Estimates, from a fitted model

compound | ML-estimated thermal conductivity [W/(cm K)]
thulium cadmium antimonide TmCdSb (space group F-43m): 0.0395
Na-Zn-Bi compound Na4ZnBi2: 0.0122
Nd0.15Pr0.85SbSc0.95: 0.0418
Na3VSe4 (space group I-43m): 0.0083
Cs4Ba3In2O8: 0.0110
titanium gallium aluminum oxide Ti2.74Ga0.02Al0.08O4: 0.0422
LiBTe2: 0.059
ytterbium neodymium oxide Yb2.3Nd5.7O12: 0.0328
V2Ge3Bi3Te9S3: 0.0061
Bi-Ru compound Bi2Ru: 0.0387
thallium samarium selenide TlSmSe2: 0.0104
lithium oxide Li7O4 (space group Pnma): 0.124
potassium cobalt arsenide K2CoAs2: 0.0165
samarium niobium silver fluoride SmNb3Ag2F20: 0.0067
gallium ytterbium telluride GaYbTe: 0.0205
potassium magnesium phosphide K4MgP2: 0.0150